Neural-network predictions for materials that may not exist

Calculations on NdWN3 [#33] with ML-r2SCAN, with HSE06's ε∞ yield a static dielectric constant of 62.1.

With ML-r2SCAN, we obtain for K4GeO4 (potassium orthogermanate) [#2] a static dielectric constant of 7.2.

Calculations on TiTe2O8 [P-3m1] with ML-r2SCAN+rVV10 yield a static dielectric constant of 19.3.

Calculations on Na2Nb4Se11 [#167] with ML-r2SCAN yield a static dielectric constant of 23.7.

With ML-r2SCAN, we obtain for InGa5N6 [P3m1] a static dielectric constant of 10.4.

With ML-r2SCAN and HSE06, we obtain for Gd4Dy2Mg3O12 [#1] a static dielectric constant of 18.8.

Calculations on dysprosium orthoaluminate perovskite with ML-r2SCAN yield a static dielectric constant of 16.2.

Calculations on SrTiV2O8 [#149] with ML-r2SCAN yield a static dielectric constant of 20.0.

Calculations on Zn2GeV3O8 [#166] with ML-r2SCAN+U and HSE06 yield a static dielectric constant of 11.7.

With ML-r2SCAN, we obtain for Ag3VTe2Se2 [#35] a static dielectric constant of 7.8.

With ML-r2SCAN+U and HSE06, we obtain for Cr2FeBi3O12 [Pnc2] a static dielectric constant of 28.2.

With ML-r2SCAN+U and HSE06, we obtain for Sr2Ta4V6CoO24 [#12] a static dielectric constant of 33.2.

Calculations on Sr2CuO3 (distrontium copper trioxide) [#20] with ML-PBEsol+U yield a static dielectric constant of 14.5.

Calculations on ScPaGe2O8 [I-4m2] with ML-r2SCAN yield a static dielectric constant of 16.6.

Calculations on Cs2SnBr6 (cesium hexabromostannate(IV)) [#225] with ML-r2SCAN and r2SCAN+rVV10 yield a static dielectric constant of 5.74.

Calculations on Na5In2Ga3S10 [#185] with ML-r2SCAN yield a static dielectric constant of 10.4.